# A fitted model's guesses for real and hypothetical materials

Calculations on Eu3Zn2Sb3O14 [No. 166] (at 300 K) with ML-DFT (r2SCAN) yield an isotopically pure lattice thermal conductivity of 4.4 W/(m K).